Machine-learning estimates, not calculations

| Crystal | Case | Functional | Result |
|---|---|---|---|
| monoclinic HfO2 | Be replacing a Hf atom paired with a Ti_Hf substitution | ML-HSE06 | binding energy (positive if they attract) (Fermi level at the conduction band's bottom) -0.53 eV |
| 4H-SiC | nearest-neighbour configuration of S on the C sublattice and one Mg atom in place of a host Si atom | ML-HSE06 | binding energy at E_F = the conduction band's bottom 1.74 eV |